Rough figures, taken from calculations and perturbed at random

compound & symmetry & system & method & remark & result \\
\hline
c-silicon & - & Al$_{\mathrm{Si}}$-Te$_{\mathrm{Si}}$ complex & approximate hybrid DFT (HSE06) & - & complex binding energy (positive = bound) for (Al$_{\mathrm{Si}}$–Te$_{\mathrm{Si}}$)$^{×}$ formed from Al$_{\mathrm{Si}}$′ + Te$_{\mathrm{Si}}^{•}$ 0.74 eV \\
bixbyite indium oxide & - & N$_{\mathrm{O}}$-Si$_{\mathrm{In}}$ complex & approximate hybrid DFT (HSE06) & - & complex binding energy (positive = bound) for (N$_{\mathrm{O}}$–Si$_{\mathrm{In}}$)$^{••••}$ formed from N$_{\mathrm{O}}^{•••}$ + Si$_{\mathrm{In}}^{•}$ 1.05 eV \\
monoclinic hafnium oxide & No. 14 & Ca$_{\mathrm{Hf}}$-Sr$_{\mathrm{Hf}}$ complex & approximate hybrid DFT (HSE06) & the host may rearrange around Ca_Hf–Sr_Hf(-1); the host may rearrange around Ca_Hf–Sr_Hf(-2) & trap level E$_{t}$ − E$_{v}$ (-1/-2) 0.69 eV \\
α-quartz SiO2 & P3221 & Hf on Si's site next to a vacancy of Si & approximate hybrid DFT (HSE06) & a lower state of Hf_Si–v_Si(+1) may be missing; Hf_Si–v_Si can rearrange into a lower defect & complex binding energy (positive = bound) for (Hf$_{\mathrm{Si}}$–V$_{\mathrm{Si}}$)$^{•}$ formed from Hf$_{\mathrm{Si}}^{×}$ + V$_{\mathrm{Si}}^{×}$ + h⁺ 3.07 eV \\
BeO & P63mc & In migration by the interstitial mechanism, wurtzite, charge +3 & approximate DFT (r2SCAN) & In r2SCAN a form with the displaced host atom further from the guest, or the host further rearranged, lies up to 0.2 eV below the lowest compact form & 2D migration barrier in the (0 0 1) plane 2.14 eV \\
4H-silicon carbide & - & Be$_{\mathrm{Si}}$-Ga$_{\mathrm{Si}}$ complex & approximate hybrid DFT (HSE06) & - & complex binding energy (positive = bound) for (Be$_{\mathrm{Si}}$–Ga$_{\mathrm{Si}}$)$^{×}$ formed from Be$_{\mathrm{Si}}^{×}$ + Ga$_{\mathrm{Si}}^{×}$ 0.15 eV \\
monoclinic gallium oxide & - & Be$_{\mathrm{Ga}}$-Sn$_{\mathrm{Ga}}$ complex & approximate hybrid DFT (HSE06) & - & trap level E$_{t}$ − E$_{v}$ (+1/0) 0.66 eV \\
Cu$_{2}$O (cuprous oxide) & No. 224 & Cl$_{\mathrm{O}}$-Cl$_{\mathrm{O}}$ complex & approximate hybrid DFT (HSE06) & - & trap level E$_{t}$ − E$_{v}$ (0/-1) 1.81 eV \\
InGaZnO$_{4}$ (IGZO) & No. 10 & H$_{\mathrm{i}}$-O$_{\mathrm{i}}$ complex, alloy in an ordered configuration & approximate hybrid DFT (HSE06) & - & trap level E$_{t}$ − E$_{v}$ (+2/+1) 0.46 eV \\
c-boron arsenide & - & As$_{\mathrm{B}}$-Be$_{\mathrm{B}}$ complex & approximate hybrid DFT (HSE06) & - & complex binding energy (positive = bound) for (As$_{\mathrm{B}}$–Be$_{\mathrm{B}}$)$^{•}$ formed from As$_{\mathrm{B}}^{••}$ + Be$_{\mathrm{B}}$′ 1.16 eV \\
wurtzite GaN & P63mc & Fe on Ga's site next to O on N's site & approximate hybrid DFT (HSE06) & - & complex binding energy (positive = bound) for neutral defects 1.71 eV \\
h-BN & P63/mmc & Be on B's site next to Be on B's site & approximate hybrid DFT (HSE06) & - & complex binding energy (positive = bound) for (Be$_{\mathrm{B}}$–Be$_{\mathrm{B}}$)′′ formed from Be$_{\mathrm{B}}$′ + Be$_{\mathrm{B}}$′ -1.21 eV \\
ordered Hf$_{0.5}$Zr$_{0.5}$O$_{2}$ & No. 7 & Co$_{\mathrm{i}}$ migration, ordered ferroelectric, charge state 0, unpaired electrons: 1 & approximate DFT (r2SCAN) & - & migration energy (E$_{m}$) parallel to [1 0 0] 1.63 eV \\
wurtzite zinc oxide & No. 186 & Cu$_{\mathrm{Zn}}$-Zn$_{\mathrm{i}}$ complex & approximate hybrid DFT (HSE06) & - & complex binding energy (positive = bound) for neutral defects 3.29 eV \\
wurtzite aluminum nitride & - & Ga$_{\mathrm{Al}}$-N$_{\mathrm{i}}$ complex & approximate hybrid DFT (HSE06) & - & trap level E$_{t}$ − E$_{v}$ (+1/0) 2.47 eV \\
α-alumina & No. 167 & Ge$_{\mathrm{Al}}$-V$_{\mathrm{Al}}$ complex & approximate hybrid DFT (HSE06) & Ge_Al–v_Al can rearrange into a lower defect & trap level E$_{t}$ − E$_{v}$ (-1/-2) 1.85 eV \\